Machine-learning estimates, not calculations

diamond cubic Si (Fd-3m, No. 227), complex of a substitutional sulfur atom and nickel in an interstitial position (S_Si–Ni_i) by ML-predicted HSE06 (remark: shallow levels aren't counted) → (+/0) donor level above the valence band 0.68 eV
quartz (SiO2) (P3221, No. 154), complex of an aluminum-on-silicon substitution and nitrogen in an interstitial position (Al_Si–N_i) by ML-estimated HSE06 (remark: shallow levels aren't counted) → (0/−) acceptor level above the valence band 4.2 eV
alpha-Al2O3, complex of a magnesium-on-aluminum substitution and sodium in an interstitial position (Mg_Al–Na_i) by ML-estimated HSE06 (remark: shallow levels aren't counted) → (0/2−) transition level above the valence band 8.02 eV
A-La2O3, complex of a sulfur-on-oxygen substitution and chlorine in an interstitial position (S_O–Cl_i) by surrogate HSE06 (remark: shallow levels aren't counted) → (−/2−) double acceptor level above the valence band 5.3 eV
cuprite Cu2O, complex of a scandium-on-copper substitution and nickel in an interstitial position (Sc_Cu–Ni_i) by estimated HSE06 (remark: shallow levels aren't counted) → (+/0) donor level above the valence band 1.55 eV
tetragonal SrTiO3 (I4/mcm), interstitial Co next to interstitial Ti by ML-HSE06 (remark: shallow levels aren't counted) → (2+/+) double donor level above the valence band 3.36 eV
m-HfO2, complex of a carbon-on-oxygen substitution and cobalt in an interstitial position (C_O–Co_i) by ML-HSE06 (remark: shallow levels aren't counted) → (0/−) acceptor level above the valence band 3.45 eV
β-Si3N4, complex of a titanium-on-silicon substitution and beryllium in an interstitial position (Ti_Si–Be_i) by estimated HSE06 (remark: shallow levels aren't counted) → (−/2−) double acceptor level above the valence band 5.11 eV
C (Fd-3m), B on C's site next to Zn on C's site by surrogate HSE06 (remark: shallow levels aren't counted) → (0/−) acceptor level above the valence band 1.6 eV
2H-MoS2 (P63/mmc), Ti on Mo's site next to Y on Mo's site by ML-HSE06 (remark: shallow levels aren't counted) → (−/2−) double acceptor level above the valence band 0.56 eV
monoclinic ZrHfO4 (Pc, No. 7), complex of hydrogen in an interstitial position and manganese in an interstitial position (H_i–Mn_i), an ordered alloy by ML-estimated HSE06 (remark: shallow levels aren't counted) → (0/−) acceptor level above the valence band 4.02 eV
InGaZnO4 (P2/m), Al on Ga's site next to Mn on Zn's site, an ordered alloy by ML-HSE06 (remark: shallow levels aren't counted) → (3+/2+) triple donor level above the valence band 0.02 eV
α-Ge, complex of a substitutional manganese atom and fluorine in an interstitial position (Mn_Ge–F_i) by ML-predicted HSE06 (remark: shallow levels aren't counted) → (+/0) donor level above the valence band 0.02 eV
3C-GaP, complex of a hafnium-on-gallium substitution and lithium in an interstitial position (Hf_Ga–Li_i) by ML-estimated HSE06 (remark: shallow levels aren't counted) → (2+/0) transition level above the valence band 2.11 eV
ceria (CeO2), complex of a fluorine-on-oxygen substitution and a lanthanum-on-cerium substitution (F_O–La_Ce) by estimated HSE06 (remark: shallow levels aren't counted) → (2+/+) double donor level above the valence band 0.42 eV
wurtzite AlN (P63mc, No. 186), complex of a boron-on-aluminum substitution and a strontium-on-aluminum substitution (B_Al–Sr_Al) by ML-estimated HSE06 (remark: shallow levels aren't counted) → (+/0) donor level above the valence band 0.81 eV